Surrogate-model predictions for real and hypothetical materials (not calculations):

* Cs1 Ge1 N5 P2 in P4132: ML-r2SCAN electron band mass 0.66 m0
* Fe1 Ni1 O2 in P-421m: ML-r²SCAN+U electron band mass 1.04 m0
* ScSbO3 in C2/c: ML-r2SCAN electron band mass 0.79 m0
* aluminum antimonide in P42/mnm: ML-r²SCAN+rVV10 electron band mass 0.30 m0
* Cs2ZrTi10TeO25 in I4mm: ML-r2SCAN electron band mass 3.0 m0
* Al1 As3 Cd1 Ge1 in Pc: ML-r²SCAN+rVV10 electron band mass 0.097 m0
* CsKOsCl6 in I4/mmm: ML-r²SCAN+rVV10 electron band mass 13.6 m0
* strontium hexafluoroarsenate in P-1: ML-r²SCAN+rVV10 electron band mass 0.89 m0
* Mn4 O5 Zn1 in P63mc: ML-r²SCAN+U electron band mass 0.32 m0
* Eu2SF2 in P-3m1: ML-r2SCAN electron band mass 0.72 m0
* Cl1 Np1 S2 Tl1 in P21/m: ML-r²SCAN+rVV10 electron band mass 10.1 m0
* BaPH in R3m: ML-r²SCAN+rVV10 electron band mass 0.45 m0
* As1 Cu1 Se2 in Pnma: ML-r²SCAN+rVV10 electron band mass 0.38 m0
* Ga1 O12 Pa2 Rh3 Sr1 in C2/c: ML-r2SCAN electron band mass 5.1 m0
* Ti9V3B4S6O18 in R3: ML-r²SCAN+U electron band mass 8.2 m0
* Ca3 Mo2 N6 in Imm2: ML-r2SCAN electron band mass 1.10 m0